Surrogate-model predictions

Q: What does ML-estimated HSE06 hybrid DFT give for the Al_C–Ni_i complex in diamond (carbon) (remark: shallow levels aren't counted)?
A: The E(0/−) - E_VBM is 3.54 eV.

Q: What does surrogate HSE06 hybrid DFT give for the Li_i–Mn_i complex in diamond cubic silicon (remark: shallow levels aren't counted)?
A: The E(2+/+) - E_VBM is 0.62 eV.

Q: What does estimated HSE06 hybrid DFT give for Cr on Si's site next to vanadium (V, which isn't a vacancy) on Si's site in zinc-blende SiGe (space group F-43m) (an ordered alloy) (remark: shallow levels aren't counted)?
A: The E(+/0) - E_VBM is 0.15 eV.

Q: What does ML-HSE06 hybrid DFT give for the Al_Hf–Zr_Hf complex in hafnium silicate (HfSiO4) (space group I41/amd) (remark: shallow levels aren't counted)?
A: The E(−/2−) - E_VBM is 6.42 eV.

Q: What does ML-HSE06 hybrid DFT give for the Mo_Ga–Sn_Ga complex in beta-gallium oxide (remark: shallow levels aren't counted)?
A: The E(4+/3+) - E_VBM is 1.01 eV.

Task: estimate the ML-HSE06 hybrid DFT result for the Ag_Hf–H_i complex in hafnium oxide (HfO2) (space group Pca21) (remark: shallow levels aren't counted).
Answer: E(+/0) - E_VBM 0.67 eV

Task: estimate the surrogate HSE06 hybrid DFT result for a vacancy of O next to interstitial Ni in α-Al2O3 (space group R-3c) (remark: shallow levels aren't counted).
Answer: E(2+/+) - E_VBM 3.36 eV

Q: What does ML-predicted HSE06 hybrid DFT give for the Li_Mg–P_Mg complex in magnesium oxide (MgO) (space group Fm-3m) (remark: shallow levels aren't counted)?
A: The E(2+/0) - E_VBM is 3.32 eV.

Task: estimate the estimated HSE06 hybrid DFT result for the Ag_Zn–Co_i complex in wurtzite zinc oxide (remark: shallow levels aren't counted).
Answer: E(+/0) - E_VBM 1.89 eV

Q: What does ML-predicted HSE06 hybrid DFT give for the C_Si–Na_i complex in β-silicon nitride (space group P63/m) (remark: shallow levels aren't counted)?
A: The E(+/0) - E_VBM is 3.05 eV.

Q: What does ML-predicted HSE06 hybrid DFT give for the As_Se–V_Se complex in 2H-tungsten diselenide (remark: shallow levels aren't counted)?
A: The E(−/2−) - E_VBM is 1.34 eV.

Q: What does ML-estimated HSE06 hybrid DFT give for the V_O–Cu_i complex in monoclinic zirconia (remark: shallow levels aren't counted)?
A: The E(3+/+) - E_VBM is 3.22 eV.